Rough figures, taken from calculations and perturbed at random.

The approximate hybrid DFT (HSE06) functional places the Em along [0 0 1] for Li migration by the interstitial mechanism in Si2N2O (Cmc21, orthorhombic, charge +1) at about 0.14 eV.
Property: energy on the substitutional site in the interior of Ge relative to the main interface site; system: the Ge/Si(110) heterostructure with an interfacial Ge or Si atom replaced by Bi (1.59×10¹⁴ atoms/cm²); approximate hybrid DFT (HSE06) value: 0.0 eV.
Result for a Σ5(310) grain boundary in Cu with S in hole 1 and S for its tight atom, approximate DFT (r2SCAN) level, segregation energy per defect: about -1.49 eV.
As for a Ge–P defect pair (GeSi–PSi) in beta-silicon nitride (remark: Ge_Si–P_Si(-3) has rearranged away from the named sites; some electrons of Ge_Si–P_Si(-3) may be the host's own), the ε(3−/−) − Ev with approximate DFT (r2SCAN) comes out at 4.11 eV.
The approximate hybrid DFT (HSE06) value of the pair binding energy (energy released on pairing) for neutral pair from neutral constituents for a Sn–H defect pair (Sn_Ga–H_i) in hexagonal gallium nitride is about 1.74 eV.
For the energy of the highest-lying transition state in which the impurity atom moves for the Mo–vacancy pair moving on the Co sublattice in fluorite-type cobalt disilicide (Fm-3m, no. 225), the approximate DFT (r2SCAN) value is 2.4 eV.
With the approximate r²SCAN+rVV10 with HSE06 band edges functional, the conduction band offset of TaBO4 with respect to GaN for F-43m GaN(110) covered by I41/amd TaBO4(110) works out to about 0.56 eV.
For a system consisting of F migration by the interstitial mechanism in ZnS (F-43m, zinc-blende, charge -1), the approximate DFT (r2SCAN) 3D migration barrier is about 1.46 eV.
Method: approximate PBE0; property: pair binding energy (energy released on pairing) for (Sc_Hf–H_i)[2−] from Sc_Hf[−] + H_i[−]; structure: a Sc–H defect pair (Sc_Hf–H_i) in HZO (Pc, no. 7, long-range-ordered alloy); value: about 0.17 eV.
In this work, the metastable Ec − ε(+/2+) for a C–Ga defect pair (C_N–Ga_i) in α-gallium nitride at the approximate hybrid DFT (HSE06) level is 0.9 eV.
Applied to substitutional Fe on the Al or Ga site at the AlAs/GaAs(001) heterointerface (1.56×10¹⁴ atoms/cm²), approximate DFT (r2SCAN) gives the ΔE vs. main interface site (Ga site, GaAs atomic layer 8) as about 0.02 eV.
Within approximate DFT (r2SCAN), the work of separation W_sep without relaxation for the interface between Bi3Ir and a-HfO2 (remark: a learned potential made the glass) comes to 0.23 J/m2.
For interstitial Co diffusion in orthorhombic disilicon dinitride oxide (Cmc21, no. 36, charge state +1, unpaired electrons: 2), approximate hybrid DFT (HSE06) gives the Em along [0 0 1] as about 0.29 eV.
